Estimated by a model fitted to DFT

Task: estimate the estimated HSE06 result for the As_Si-O_C complex in 3C-SiC.
Answer: binding energy when E_F lies at mid-gap -0.13 eV

Task: estimate the estimated HSE06 result for the Cu_Zr-Ta_Hf pair in Hf0.5Zr0.5O2 in hafnia's polar orthorhombic form, with Hf and Zr in alternate (001) planes.
Answer: binding energy for all-neutral constituents 4.16 eV

Q: What does estimated HSE06 give for Mo on In's site next to interstitial Co in bixbyite In2O3?
A: The pair binding energy (Mo_In(+1) + Co_i(+1) → Mo_In–Co_i(+2)) is -0.29 eV.

Q: What does ML-predicted HSE06 give for a nearest-neighbor pair of La substituting for Hf and substitutional In on the Si sublattice in hafnon (HfSiO4)?
A: The binding energy (positive if they attract) (In_Si(-1) + La_Hf(-1) → In_Si–La_Hf(-2)) is -0.38 eV.

Task: estimate the ML-predicted HSE06 result for a complex of C occupying one O site and the Si monovacancy at nearest-neighbour separation in α-quartz SiO2.
Answer: binding energy of the neutral pair 6.77 eV

Q: What does ML-predicted HSE06 give for Sb at a Ge site next to a Co_i interstitial in rutile GeO2 (space group P42/mnm)?
A: The binding energy (positive if they attract) (Sb_Ge(+1) + Co_i(+1) → Sb_Ge–Co_i(+2)) is -0.4 eV.

Q: What does ML-estimated HSE06 give for interstitial H beside Ca on the W site in bulk 2H-WSe2?
A: The association energy for Ca_W(-1) + H_i(+1) → Ca_W–H_i(0) is 0.99 eV.

Task: estimate the ML-predicted HSE06 result for the C-on-Ga substitution with one Ag atom in place of a host Ga atom as its nearest neighbour in beta-Ga2O3 (space group C2/m).
Answer: binding energy of the complex formed via Ag_Ga(-1) + C_Ga(+1) → Ag_Ga–C_Ga(0) 1.34 eV